Surrogate-model predictions

crystal; method; remark; interfacial work of separation [J/m2]
Na3As (0001) [P63/mmc] on a CaI2 (0001) [P-3m1] substrate; ML-predicted r²SCAN+rVV10; -; 0.17
NbP (001) [I41md] on a Cu15Si4 (100) [I-43d] substrate; ML-predicted r²SCAN+rVV10; -; 3.85
TaRu (101) [P4/mmm] on a ScAl3 (111) [Pm-3m] substrate; ML-predicted r²SCAN+rVV10; -; 3.54
Zr5Si3 (10-10) [P63/mcm] on a MoP (0001) [P-6m2] substrate; ML-predicted r²SCAN+rVV10; -; 4.81
Si2CN4 (100) [Aea2] on a Rb2Se (111) [Fm-3m] substrate; ML-predicted r²SCAN+rVV10; -; 0.33
Pm-3m NbRh3(110) on I4/mmm TiAl3(001); ML-predicted r²SCAN+rVV10; -; 4.75
Sc2O2S (0001) [P63/mmc] on a Ba2BiSbO6 (0001) [R-3] substrate; ML-predicted r²SCAN+rVV10; -; 0.61
Rb2Se (111) [Fm-3m] on a SiO2 (101) [P41212] substrate; ML-predicted r²SCAN+rVV10; -; 1.52
Fm-3m NbC(100) on Pnma PdSi(111); ML-predicted r²SCAN+rVV10; -; 1.66
Tb2O2Te (103) [I4/mmm] on an InP (110) [F-43m] substrate; ML-predicted r²SCAN+rVV10; -; 0.69
O-terminated delafossite-structured PdCoO2 (0001)/Re (0001) interface; ML-predicted r²SCAN+rVV10; this method has passed no lab check, and failed one on pairs that react; 3.86
LaRh (010) [Cmcm] on a LaOS (111) [Cmce] substrate; ML-predicted r²SCAN+rVV10; this method failed a lab check: work of separation; 1.75
KHoS2 (0001) [R-3m] on a La2GeI2 (0001) [R-3m] substrate; ML-predicted r²SCAN+rVV10; -; 0.22
MoP (10-10) [P-6m2] on a Pd3Sn (110) [Pm-3m] substrate; ML-predicted r²SCAN+rVV10; -; 3.03
MnP-structured NiSi (210)/Ce (111) interface; ML-predicted r²SCAN+rVV10; this method has passed no lab check, and failed one on pairs that react; 3.33
PdSi (011) [Pnma] on a NdTe (100) [Fm-3m] substrate; ML-predicted r²SCAN+rVV10; -; 1.52
SeO2 (100) [P42/mbc] on a ZrS2 (0001) [P-3m1] substrate; ML-predicted r²SCAN+rVV10; -; 0.19
Pnma Cr3C2(001) on Pnma SrRuO3(010); ML-predicted r²SCAN+rVV10; -; 4.97
ZrSiS (001) [P4/nmm] on a BaMg2Bi2 (0001) [P-3m1] substrate; ML-predicted r²SCAN+rVV10; this method failed a lab check: work of separation; 0.47
I4/mmm Mn3Ga(001) on R-3 Pd20Te7(01-12); ML-predicted r²SCAN+rVV10; -; 3.29
Ca2SiO4 (100) [Pnma] on an YOF (01-12) [R-3m] substrate; ML-predicted r²SCAN+rVV10; -; 0.81
TbZn (110) [Pm-3m] on a Ho2O3 (110) [Ia-3] substrate; ML-predicted r²SCAN+rVV10; this method failed a lab check: work of separation; 2.13
Ibam Ba2ZnBi2(110) on F-43m BeSe(110); ML-predicted r²SCAN+rVV10; -; 0.51
ZrTe3 (10-1) [P21/m] on a CaI2 (0001) [P-3m1] substrate; ML-predicted r²SCAN+rVV10; this method failed a lab check: work of separation; 0.2